Properties predicted by machine learning for known or invented materials (not simulated directly).

Task: estimate the ML-PBEsol result for Tb5Ti3 (space group P4/nmm, No. 129).
Answer: phonon-limited resistivity at 300 K 160 μΩ cm

Task: estimate the ML-PBEsol result for ZrSbC2 (space group R-3m, No. 166).
Answer: phonon-limited resistivity at 300 K 20.5 μΩ cm